Approximate values from a learned model for materials that may not exist (not calculations)

Within ML-r2SCAN+rVV10, C18H12BrF5O [P-1, no. 2] is found to have a mh* of 10.2 m_e.
Within ML-DFT-r2SCAN, ordered Sr0.5Ca0.5B2F8 [P1, no. 1] is found to have a mh* of 27.5 m_e.
Within ML-DFT-r2SCAN, NbCuO3F [P-1, no. 2] is found to have a mh* of 14.1 m_e.
Sn3ZnAl8La2Se19 [Cmc2_1, no. 36] was studied in ML-r2SCAN+rVV10, where its mh* equals 2.75 m_e.
Within an ML model of a calculation of effective masses (r2SCAN on HSE06's structure, without spin-orbit coupling), Al4Ba2O13 [C2/c, no. 15] is found to have a direction-averaged hole mass of 6.1 m_e.
YBiSe3 [P21/m] was studied in ML-r2SCAN+rVV10, where its mh* equals 0.89 m_e.
Within ML-r2SCAN+rVV10, ReInRbBr5Cl2 [Ama2, no. 40] is found to have a mh* of 7.6 m_e.
Within ML-DFT-r2SCAN, SrInAgF6 [P312, no. 149] is found to have a mh* of 18.1 m_e.
ordered Mg0.25Cd0.75S [I-42m, no. 121] was studied in ML-r2SCAN+rVV10, where its mh* equals 1.09 m_e.
Au4Tl4Cl21F3 [P6_3/mmc, no. 194] was studied in ML-r2SCAN+rVV10, where its mh* equals 6.0 m_e.
Within ML-DFT-r2SCAN, RbSrAcO3 [P63/mmc] is found to have a mh* of 2.46 m_e.
S16H10O10Zn2 [P-1] was studied in ML-r2SCAN+rVV10, where its mh* equals 6.8 m_e.